Estimates, from a fitted model

For each compound: ML-estimated total thermal conductivity [W/(m K)]; ML-estimated formation enthalpy per atom [eV atom⁻¹]; ML-estimated volume per atom [Å³]
RbYF₄ is 2.5, -3.99, 16.74
Sn2H6S is 3.3, 0.04, 16.48
Ba₀.₃₄Mg₀.₆₆Se is 1.5, -1.79, 26.4
Sr₂GeS₂Se₂ is 1.1, -1.58, 26.8
Ba₀.₅₉Sr₀.₄₁F₂ is 3.4, -4.20, 18.28
Ag0.9Sb0.1 is 56, -0.01, 17.86
K3Bi2I6Br3 is 0.27, -1.04, 40.8
monoclinic Al₀.₁Ga₀.₉Cl₃ (#12) is 1.4, -1.42, 29.4
Sc3TaO7 is 2.3, -3.68, 11.62
Ag₂CoSe₄ is 1.0, -0.20, 21.3
KEuBi is 1.4, -0.87, 39.1
Cs3Bi2H0.08Cl8.92 is 0.29, -1.62, 33.4
CoCu₂GeSe₄ is 2.7, -0.32, 21.4
Zr5AlN3 is 13, -1.46, 14.95
ZnO0.9S0.1 (P63mc) is 11, -1.74, 12.75
Ca₀.₉₀₇₂Sr₀.₁₀₀₈Cd₀.₉₈₄Fe₀.₀₀₅Mn₀.₀₀₃C₂O₆ is 3.5, -2.03, 11.75